Surrogate-model predictions

According to ML-r²SCAN+rVV10, CrB-type NiB(111) grown on hexagonal TaB₂(101̄2) has an ideal work of separation (W_sep) of 3.59 J/m2.
At the ML-r²SCAN+rVV10 level, cubic ScPt(110) grown on monoclinic TaTe₂(201̄) shows an ideal work of separation (W_sep) of 1.42 J/m2.
According to ML-r²SCAN+rVV10, tetragonal SrMoO₄(001) grown on perovskite NdScO₃(100) has an ideal work of separation (W_sep) of 1.27 J/m2.
According to ML-r²SCAN+rVV10, tetragonal HfH₂(101) grown on trigonal Ag₂F(101̄0) has an ideal work of separation (W_sep) of 2.5 J/m2.